{"compound": "AlIn5O4", "space_group": "R-3m", "method": "ML-DFT-r2SCAN", "ρ [g cm⁻³]": 6.69}
{"compound": "La2SbSe", "space_group": "R-3m", "method": "ML-DFT-r2SCAN", "ρ [g cm⁻³]": 6.27}